These calculated values have been blurred a little, so none is exact

{"formula": "4H-SiC", "case": "nearest-neighbour pair of Al on the Si sublattice and the O interstitial", "xc": "approximate HSE06", "binding energy (positive if they attract) (Fermi level at mid-gap) [eV]": 0.38}
{"formula": "ferroelectric orthorhombic HfO2", "case": "Sr in place of one Hf atom beside Mg replacing a Hf atom", "xc": "approximate HSE06", "remark": "the host may rearrange around Mg_Hf–Sr_Hf(-2)", "transition level above valence band (-2/-4) [eV]": 2.06}